Surrogate-model predictions

{"compound": "TbVO4 (100)/Hf2N2S (0001) stack", "method": "ML-predicted r²SCAN+rVV10", "work of separation [J/m2]": 1.2}
{"compound": "TbAsO4 (100)/Zr3GeO8 (103) stack", "method": "ML-predicted r²SCAN+rVV10", "work of separation [J/m2]": 1.25}
{"compound": "P4/mmm CuAu(001) on Fm-3m Al(100)", "method": "ML-predicted r²SCAN+rVV10", "work of separation [J/m2]": 3.83}
{"compound": "ScPt3 (110)/KYS2 (10-14) stack", "method": "ML-predicted r²SCAN+rVV10", "remark": "this method failed a lab check: work of separation", "work of separation [J/m2]": 1.85}
{"compound": "Pm-3m TmMg(110) on Pm-3m ErMg(111)", "method": "ML-predicted r²SCAN+rVV10", "work of separation [J/m2]": 2.06}
{"compound": "Pm-3n Cr3Si(100) on Pm-3m Na3OCl(100)", "method": "ML-predicted r²SCAN+rVV10", "remark": "this method failed a lab check: work of separation", "work of separation [J/m2]": 2.46}
{"compound": "MgB-terminated MgB2 (10−14) covered by NiAl (110)", "method": "ML-predicted r²SCAN+rVV10", "remark": "this method has passed no lab check, and failed one on pairs that react", "work of separation [J/m2]": 2.3}
{"compound": "Fm-3m Pt(110) on F-43m TiNiSn(110)", "method": "ML-predicted r²SCAN+rVV10", "remark": "this method failed a lab check: work of separation", "work of separation [J/m2]": 4.44}
{"compound": "Nd2O2S (0001)/monoclinic Al2O3 (100) stack", "method": "ML-predicted r²SCAN+rVV10", "work of separation [J/m2]": 0.85}
{"compound": "P4/mmm TaRu(110) on Fm-3m Ag(100)", "method": "ML-predicted r²SCAN+rVV10", "work of separation [J/m2]": 2.95}
{"compound": "hexagonal Co (10-11)/ZnSiO3 (110) stack", "method": "ML-predicted r²SCAN+rVV10", "remark": "this method failed a lab check: work of separation", "work of separation [J/m2]": 1.54}
{"compound": "Pm-3m KTaO3(110) on Fm-3m Ba2MgWO6(100)", "method": "ML-predicted r²SCAN+rVV10", "work of separation [J/m2]": 1.17}
{"compound": "tetragonal PbTiO3 (100)/BaZnOS (010) stack", "method": "ML-predicted r²SCAN+rVV10", "work of separation [J/m2]": 0.66}
{"compound": "LaZn (110)/TiRe (110) stack", "method": "ML-predicted r²SCAN+rVV10", "work of separation [J/m2]": 3.17}
{"compound": "Fm-3m Rh(100) on P63/mmc PtSn(10-11)", "method": "ML-predicted r²SCAN+rVV10", "work of separation [J/m2]": 3.54}
{"compound": "Bi2Ru2O7 (100)/NiSi (001) stack", "method": "ML-predicted r²SCAN+rVV10", "work of separation [J/m2]": 3}
{"compound": "AuSn4 (010)/PdP2O6 (010) stack", "method": "ML-predicted r²SCAN+rVV10", "remark": "this method failed a lab check: work of separation", "work of separation [J/m2]": 0.63}
{"compound": "R-3m PdCoO2(0001) on Im-3m Mo(110)", "method": "ML-predicted r²SCAN+rVV10", "work of separation [J/m2]": 5.82}
{"compound": "MoSi2 (001)/Sb2Te (0001) stack", "method": "ML-predicted r²SCAN+rVV10", "work of separation [J/m2]": 0.89}
{"compound": "CsCuO (010)/Al5C3N (0001) stack", "method": "ML-predicted r²SCAN+rVV10", "work of separation [J/m2]": 0.35}
{"compound": "HoTe (100)/ZrCoBi (100) stack", "method": "ML-predicted r²SCAN+rVV10", "remark": "this method failed a lab check: work of separation", "work of separation [J/m2]": 1.92}
{"compound": "ZrSiS (001)/IrF3 (10-14) stack", "method": "ML-predicted r²SCAN+rVV10", "remark": "this method failed a lab check: work of separation", "work of separation [J/m2]": 1.53}
{"compound": "R-3m Sb(01-15) on Fd-3m YNi2(111)", "method": "ML-predicted r²SCAN+rVV10", "work of separation [J/m2]": 2.63}
{"compound": "Ti3Ge (110)/K2S (110) stack", "method": "ML-predicted r²SCAN+rVV10", "remark": "this method failed a lab check: work of separation", "work of separation [J/m2]": 1.03}
{"compound": "Pd4Se (110)/NbGa3 (001) stack", "method": "ML-predicted r²SCAN+rVV10", "work of separation [J/m2]": 3.51}
{"compound": "P63/mcm Hf5Ge3(10-11) on Im-3m Fe(110)", "method": "ML-predicted r²SCAN+rVV10", "work of separation [J/m2]": 3.66}
{"compound": "ZnAl2O4 (001) covered by V (110)", "method": "ML-predicted r²SCAN+rVV10", "remark": "this method failed a lab check: a work of adhesion's change between two substrates", "work of separation [J/m2]": 1.81}
{"compound": "TmAu (110)/LaVO4 (001) stack", "method": "ML-predicted r²SCAN+rVV10", "remark": "this method failed a lab check: work of separation", "work of separation [J/m2]": 1.55}
{"compound": "SrTiO3 (100)/Sr2NI (11-20) stack", "method": "ML-predicted r²SCAN+rVV10", "work of separation [J/m2]": 1.41}
{"compound": "P63/mmc Cd(0001) on Fd-3m LuRh2(111)", "method": "ML-predicted r²SCAN+rVV10", "work of separation [J/m2]": 2.87}
{"compound": "Cmcm ZrSi2(001) on Fd-3m YRh2(110)", "method": "ML-predicted r²SCAN+rVV10", "work of separation [J/m2]": 3.96}
{"compound": "C-terminated Ti3AlC (001) covered by Ca (001)", "method": "ML-predicted r²SCAN+rVV10", "remark": "this method has passed no lab check, and failed one on pairs that react", "work of separation [J/m2]": 1.56}